| formula | symmetry | system | method | remark | result |
|---|---|---|---|---|---|
| monolayer SnS/HfSiS interface | - | - | ML-r²SCAN+rVV10 | - | unrelaxed separation energy per unit area 0.35 J/m2 |
| SnGaLiTe4 | I-4 | - | ML-DFT-HSE06 | - | predicted energy gap 1.49 eV |
| TaNaS3 | P312 | - | ML-DFT-r2SCAN | - | formation energy per atom -1.22 eV per atom |
| V3CaNaO9 | P-1 | - | ML-DFT-r2SCAN | without LO-TO splitting | highest-frequency Γ mode without LO–TO splitting 1006 1/cm |
| CaSnO3/LaScO3 on AgNbO3(001) | - | - | an ML model of a dielectric-dependent hybrid with spin–orbit coupling | this method failed a lab check | conduction-band offset (LaScO3 minus CaSnO3) 2.09 eV |
| TaMnCd2O6 | P1 | - | ML-r²SCAN+U | - | formation energy per atom -2.19 eV per atom |
| MgGa2O4(001) (spinel structure)–Pt(001) interface | - | - | ML-r²SCAN+rVV10 with HSE06 band edges | - | electron Schottky barrier 2.18 eV |
| GaN(0001) contacted by ZrPt3 | - | - | ML-r²SCAN with HSE06 band edges | this method failed a lab check | electron Schottky barrier 1.32 eV |
| La-doped Mo at 800 K | - | - | ML-DFT-r2SCAN | - | segregation free energy at grain boundaries (ΔF_seg) -2.14 eV |
| HgMgAs4 | Pm-3m | - | ML-r²SCAN, quasi-harmonic to first order | - | αV/3 at 300 K (r2SCAN) 12.9 ppm/°C |
| CdN2 | P43212 | O_N center | ML-r²SCAN with HSE06 band edges | further charges may be stable | (0/+) thermodynamic transition level above the valence band edge 1.71 eV |
| KH2Cl3 | C2/c | - | ML-r²SCAN+D4 | - | shear modulus 5.2 GPa |
| MoAs2 | I4/mmm | arsenic diffusion via vacancies, path: the easiest | ML-r²SCAN on a learned potential's paths | - | migration barrier 0.65 eV |
| amorphous Zr92Si8 oxide | - | - | ML-r²SCAN+rVV10 | a learned potential made the glass | E-modulus 135 GPa |
| As0.81Ge0.11Sb0.08 glass | - | - | ML-r²SCAN+D3 | a learned potential made the glass | predicted bandgap energy with band tails omitted 1.32 eV |
| silicon lanthanum oxynitride glass (La/(Si+La) = 0.36, N/(N+O) = 0.5) | - | - | ML-r²SCAN with HSE06's shift | a learned potential made the glass; this method failed a lab check | predicted Tauc gap 4.25 eV |